Neural-network predictions for materials that may not exist (not calculations).

- Mg8 Pd1 Zn3 (P2): ML-r²SCAN states at the Fermi level 0.301 per eV per atom
- Ga3 Ge4 Pd2 Ru2 (Immm): ML-r²SCAN states at the Fermi level 0.305 per eV per atom
- Au4 Rh1 Y5 (P4/mmm): ML-r²SCAN states at the Fermi level 0.558 per eV per atom
- Mg6InB2PtAu6 (Amm2): ML-r²SCAN states at the Fermi level 0.266 per eV per atom
- As1 P1 (I4mm): ML-r²SCAN states at the Fermi level 0.0668 per eV per atom
- Ni2 Rh4 Sb1 Sc1 Si3 (P1̄): ML-r²SCAN states at the Fermi level 0.388 per eV per atom
- S8 Sc1 Ta6 (R3̄): ML-r²SCAN states at the Fermi level 0.254 per eV per atom
- Ag1 In2 Yb3 (C2/m): ML-r²SCAN states at the Fermi level 1.06 per eV per atom
- Ag3 Ge1 Sr2 (Fmmm): ML-r²SCAN states at the Fermi level 0.475 per eV per atom
- Hg6 Ti1 Zn1 (C2/m): ML-r²SCAN states at the Fermi level 0.408 per eV per atom
- Pt4 Sb1 Sr1 Zn1 (P4/nmm): ML-r²SCAN states at the Fermi level 0.372 per eV per atom
- CaPd4Ga2Al (R-3m): ML-r²SCAN states at the Fermi level 0.382 per eV per atom
- Ga1 Sb2 Ti5 (I4/mcm): ML-r²SCAN states at the Fermi level 0.701 per eV per atom
- Ag2 Ni1 O4 P1 (Pmn2₁): ML-r²SCAN+U states at the Fermi level 0.077 per eV per atom
- Ba2 Sc1 Sr1 (P4mm): ML-r²SCAN states at the Fermi level 0.79 per eV per atom
- Ag1 Ge4 S3 Sr2 (R3m): ML-r²SCAN states at the Fermi level 0.172 per eV per atom